1. tetragonal CuRh [P4/mmm], Rh/Cu site exchange, charge: 0: ML-r2SCAN meta-GGA formation energy of a close antisite pair 0.2 eV
2. V2GaC(0001) contact to CuGaS2(101): ML-r²SCAN+rVV10 with HSE06 band edges (remark: this method failed a lab check) n-type SBH 1.1 eV
3. monoclinic CaYO2(O2) [C2/c]: ML-r2SCAN meta-GGA K_0 103 GPa
4. CuPd(110) in contact with KCl(001): ML-r²SCAN+rVV10 with HSE06 band edges n-type SBH 2.9 eV
5. orthorhombic Zr2Ru2Ga(1 1 2) [Immm]: ML-r2SCAN meta-GGA work function 4.1 eV
6. triclinic Ba2GdGeSe5(1 1 0) [P1]: ML-r²SCAN+rVV10 specific surface energy 0.6 J/m^2
7. tetragonal Sc5Co2Sn [I4/mcm]: ML-r2SCAN meta-GGA heat of formation -0.3 eV atom⁻¹
8. 1L PdSe2 contacted by Pt(111): ML-r²SCAN+rVV10 energy per unit area to separate the interface into unrelaxed slabs 1.8 J/m^2